Machine-learning estimates, not calculations

With ML-estimated r2SCAN+rVV10, we obtain for fluorite-type NiSi₂(110) deposited on rhombohedral AgScO₂(01-12) (remark: this method failed a lab check: work of separation) a W_sep of 1.2 J/m². With ML-estimated r2SCAN+rVV10, we obtain for orthorhombic CaNb₂O₄(100) deposited on orthorhombic FeSe₂(101) a W_sep of 1.2 J/m². Calculations on P63/mmc Zr2InN(0001) on Fm-3m Al(100) with ML-estimated r2SCAN+rVV10 yield a W_sep of 3.8 J/m². With ML-estimated r2SCAN+rVV10, we obtain for hexagonal Cr₂AlC(0001) deposited on zinc-blende AlSb(111)B (remark: this method failed a lab check: work of separation) a W_sep of 3.4 J/m². With ML-estimated r2SCAN+rVV10, we obtain for the La(111)/Nb₂O₅(111) (B-type pentoxide structure) interface (remark: this method failed a lab check: a work of adhesion's change between two substrates) a W_sep of 2.6 J/m². With ML-estimated r2SCAN+rVV10, we obtain for fcc Al(100) deposited on oP₁₀-CrB₄(100) a W_sep of 4.1 J/m². With ML-estimated r2SCAN+rVV10, we obtain for D022 NbGa₃(112) deposited on α-Bi₂Ti₄O₁₁(100) (remark: this method failed a lab check: work of separation) a W_sep of 0.5 J/m². Calculations on hexagonal Tc(10-11) deposited on tetragonal HfH₂(101) with ML-estimated r2SCAN+rVV10 yield a W_sep of 3.9 J/m². Calculations on β-Ta₂N(10-10) deposited on CsCl-type TbZn(110) with ML-estimated r2SCAN+rVV10 yield a W_sep of 3.2 J/m². With ML-estimated r2SCAN+rVV10, we obtain for P63/mcm Hf5Si3(0001) on Pnnm Bi2O2S(021) (remark: this method failed a lab check: work of separation) a W_sep of 2.6 J/m². Calculations on the Mg(0001)/IrSi(011) (MnP structure) interface with ML-estimated r2SCAN+rVV10 (remark: this method has passed no lab check, and failed one on pairs that react) yield a W_sep of 2.3 J/m². With ML-estimated r2SCAN+rVV10, we obtain for P63/m Nb3Se4(11-20) on P-3m1 Pd3P2S8(0001) (remark: this method failed a lab check: work of separation) a W_sep of 0.3 J/m². With ML-estimated r2SCAN+rVV10, we obtain for the Pb(001)/YPO₄(100) (zircon structure) interface (remark: this method failed a lab check: a work of adhesion's change between two substrates) a W_sep of 0.4 J/m². Calculations on I4/mcm Fe2B(211) on Pna21 BeSiN2(010) with ML-estimated r2SCAN+rVV10 (remark: this method failed a lab check: work of separation) yield a W_sep of 2.2 J/m². Calculations on cubic SrF₂(111) deposited on orthorhombic Sc₂Te₃(001) with ML-estimated r2SCAN+rVV10 yield a W_sep of 0.6 J/m². Calculations on cubic TiIr₃(111) deposited on anti-ThCr2Si2-type Gd₂BiO₂(001) with ML-estimated r2SCAN+rVV10 yield a W_sep of 3.4 J/m². With ML-estimated r2SCAN+rVV10, we obtain for Ba(110) on SiO2(001) (α-cristobalite structure) (remark: this method failed a lab check: a work of adhesion's change between two substrates) a W_sep of 2.7 J/m². With ML-estimated r2SCAN+rVV10, we obtain for L12 ScRh₃(100) deposited on monoclinic Pd₇Se₂(10-1) a W_sep of 3.7 J/m². With ML-estimated r2SCAN+rVV10, we obtain for the Mo(110)/PdCoO₂(01−12) (delafossite structure) interface (remark: this method has passed no lab check, and failed one on pairs that react) a W_sep of 3.6 J/m². Calculations on cubic TiC(100) deposited on trigonal TiS₂(0001) with ML-estimated r2SCAN+rVV10 (remark: this method failed a lab check: work of separation) yield a W_sep of 0.8 J/m². With ML-estimated r2SCAN+rVV10, we obtain for orthorhombic ScAlN₂(100) [wurtzite (11-20)] deposited on SiO₂(101) (P4₁2₁2) a W_sep of 2.4 J/m². With ML-estimated r2SCAN+rVV10, we obtain for MAX-phase Ti₂AlN(0001) deposited on fcc Pb(100) a W_sep of 2.6 J/m². Calculations on tetragonal BaNb₄O₆(100) deposited on monoclinic Li₃TaO₄(001) with ML-estimated r2SCAN+rVV10 (remark: this method failed a lab check: work of separation) yield a W_sep of 2.9 J/m². Calculations on tetragonal Mo₃B₂(100) deposited on rhombohedral Y₂C(0001) with ML-estimated r2SCAN+rVV10 yield a W_sep of 3.3 J/m².